CsNiO2 in I-42d was studied in ML-r²SCAN+rVV10, where its estimated E_gap equals 1.07 eV.

Mo (110) on CaO (001) (rock salt type) was studied in ML-r²SCAN+rVV10 (remark: this method failed a lab check), where its work of separation W_sep equals 1.07 J/m2.